Surrogate-model predictions

ML-estimated HSE06 gives a vanadium interstitial next to a Zn interstitial in sphalerite zinc telluride (remark: shallow levels aren't counted) an E<sub>CBM</sub> - E(+/3+) of 1.4 eV.

ML-predicted HSE06 predicts that interstitial Cr and the Nb-on-Zr substitution on neighbouring sites in monoclinic ZrO2 (P21/c) (remark: shallow levels aren't counted) has a depth of the 0/-1 level below the CBM of 0.81 eV.

ML-HSE06 gives P on Si's site next to a vacancy of Si in 4H-SiC (remark: shallow levels aren't counted) a transition level below conduction band (+1/0) of 2.48 eV.

estimated HSE06 predicts that a complex of Sn at a site normally held by In and one Ti atom in place of a host In atom at nearest-neighbour separation in zinc-blende InP (remark: shallow levels aren't counted) has an energy of the +2/+1 transition below the conduction band bottom of 0.58 eV.

estimated HSE06 predicts that a nearest-neighbor pair of a beryllium atom at an interstitial site and a K_Ga substitution in wurtzite GaN (remark: shallow levels aren't counted) has a +2/+1 level below the conduction band minimum of 3.18 eV.

surrogate HSE06 predicts that O occupying one Se site and one As atom in place of a host Se atom side by side in 2H-WSe2 (remark: shallow levels aren't counted) has a E_C − ε(0/-1) of 1.26 eV.

surrogate HSE06 predicts that the first-neighbour pair formed by Mn at a site normally held by Si and Sc occupying one Zr site in zircon, ZrSiO4 (remark: shallow levels aren't counted) has a -2/-3 thermodynamic level below the CBM of 2 eV.

estimated HSE06 predicts that a vacancy of O next to interstitial Ni in bixbyite In2O3 (remark: shallow levels aren't counted) has a ε(+4/+2) measured down from the conduction band edge of 1.3 eV.